Rough figures, taken from calculations and perturbed at random

Task: estimate the approximate r2SCAN result for the He interstitial with charge 0 in hexagonal La2O3 (remark: The lowest form's or the saddle's largest moves, in the smaller cell and then in HSE06, add up to over 0.8 Å, so HSE06's value is less sure).
Answer: kinetic barrier to long-range diffusion (within the (0 0 1) plane) 0.85 eV

Task: estimate the approximate HSE06 result for B on Si's site next to Sn on Si's site in alpha-quartz SiO2 [P3221].
Answer: binding energy (positive if they attract) (B_Si(0) + Sn_Si(0) → B_Si–Sn_Si(0)) 0.38 eV

Task: estimate the approximate HSE06 result for the Ge_C-Si_C complex in C [Fd-3m].
Answer: binding energy for E_F pinned at mid-gap -2.76 eV

Q: What does approximate HSE06 give for the interstitial Be atom in charge state +2 in GaSb [F-43m] (zinc-blende) (remark: r2SCAN's barrier changed by +0.40 eV from the smaller supercell to the larger, so it may not be converged in the cell's size)?
A: The migration enthalpy (in all three dimensions) is 0.32 eV.

Q: What does approximate HSE06 give for the B_Ga-H_i pair in zinc-blende GaAs?
A: The binding energy (Fermi level at the conduction band's bottom) is 0.7 eV.

Q: What does approximate HSE06 give for a single Se atom replacing Si paired with one Te atom in place of a host Si atom at nearest-neighbour distance in diamond cubic Si [Fd-3m]?
A: The binding energy (positive if they attract) (between neutral defects) is 1.5 eV.

Task: estimate the approximate HSE06 result for a complex of the O vacancy and a vacant O site in HfSiO4 [I41/amd].
Answer: binding energy (positive if they attract) (v_O(0) + v_O(+1) → v_O–v_O(+1)) 1.34 eV

Q: What does approximate HSE06 give for F replacing an O atom next to W at a Hf site in HfZrO4 [Pc] (an ordered alloy)?
A: The binding energy of the +2 complex is 0.25 eV.

Task: estimate the approximate HSE06 result for the Al-on-Ga substitution and an empty N lattice site side by side in wurtzite GaN [P63mc].
Answer: defect-pair binding energy for Al_Ga(0) + v_N(0) → Al_Ga–v_N(0) -0.32 eV

Task: estimate the approximate HSE06 result for a vacant boron site beside aluminum in place of one boron atom in hexagonal BN (remark: Al_B–v_B(-2) has rearranged away from the named sites).
Answer: transition level below conduction band (-1/-2) 2.02 eV

Task: estimate the approximate HSE06 result for the Hf_In-Si_In pair in bixbyite In2O3.
Answer: association energy for Hf_In(+1) + Si_In(+1) → Hf_In–Si_In(+2) -0.06 eV

Task: estimate the approximate HSE06 result for B on C's site next to Sc on Si's site in 4H-SiC (remark: B_C–Sc_Si can rearrange into a lower defect).
Answer: neutral-state association energy 1.53 eV

Task: estimate the approximate HSE06 result for a complex of F at a site normally held by O and F occupying one O site at nearest-neighbour separation in α-quartz GeO2 [P3121].
Answer: ε(+2/0) − E_V 2.75 eV

Q: What does approximate HSE06 give for mobile interstitial Sb in charge state +5 in Sc2O3 (bixbyite) (remark: r2SCAN's barrier changed by +0.54 eV from the smaller supercell to the larger, so it may not be converged in the cell's size)?
A: The activation energy for migration (in all three dimensions) is 3.11 eV.

Task: estimate the approximate HSE06 result for C migration by the interstitial mechanism in CaF2 [Fm-3m] (fluorite-type, charge -2, unpaired electrons: 2) (remark: In r2SCAN a form with the displaced host atom further from the guest, or the host further rearranged, lies up to 0.3 eV below the lowest compact form).
Answer: diffusion barrier (within the (1 1 1) plane) 1.02 eV

Q: What does approximate HSE06 give for substitutional La on the Zr site in the first coordination shell of Nb occupying one Zr site in monoclinic ZrO2 [P21/c]?
A: The binding energy (positive if they attract) (La_Zr(-1) + Nb_Zr(0) → La_Zr–Nb_Zr(-1)) is 0.31 eV.